Surrogate-model predictions

Fm-3m NbN(100) on I-42d CdGeAs2(101) | ML-r2SCAN+rVV10 (remark: this method failed a lab check: work of separation) | work of separation W_sep 0.66 J/m^2